These calculated values have been blurred a little, so none is exact.

Checked the approximate hybrid DFT (HSE06) pairing energy (EF at the VBM, positive means attraction) for Sb on Si's site next to Sn on Ge's site in zinc-blende SiGe (F-43m, an ordered alloy) (remark: Sn_Ge(0) can rearrange into a lower defect) and got about -0.5 eV.
With approximate HSE06 with spin–orbit coupling, the valence band step from AlAs0.9375P0.0625 to In0.1875Al0.8125P for In0.1875Al0.8125P/AlAs0.9375P0.0625 on GaAs(001) is about -0.34 eV.
For the E_seg relative to the bulk of Se substituting for Si in atomic plane 4 of the interface between amorphous Ti0.33(Si,Ge)0.67 and Si0.5Ge0.5 (site 2, coordinated by 3 Ge and 1 Si, sample 4), approximate HSE06 with spin–orbit coupling yields about -0.31 eV.
Approximate hybrid DFT (HSE06) puts the pairing energy (Ti(Si)[0] + O(i)[1+] ⇌ (Ti(Si)-O(i))[1+], positive means attraction) for Ti on Si's site next to interstitial O in 4H-SiC (P63mc) at about 0.7 eV.
The metastable ε(1+/2+) − Ev for Cl on S's site next to interstitial H in zinc-blende ZnS (F-43m) (remark: Cl_S–H_i(+2) is lower with its parts further apart), according to approximate hybrid DFT (HSE06), is about 2.2 eV.
The approximate r²SCAN+rVV10 with HSE06 band edges functional places the valence band step from Ga2O3 to AlGaN2 for the AlGaN2(100) [wurtzite (11-20)]/rhombohedral Ga2O3(01-12) heterojunction at about 1.49 eV.
For a pair made of interstitial H and substitutional In on the Cd site in CdTe (cadmium(II) telluride), the approximate hybrid DFT (HSE06) pairing energy (neutral pair from neutral constituents, positive means attraction) is 1.45 eV.
For a system consisting of N on O's site next to Sc on Hf's site in monoclinic HfO2 (P21/c), the approximate hybrid DFT (HSE06) pairing energy (EF at midgap, positive means attraction) is about -0.6 eV.
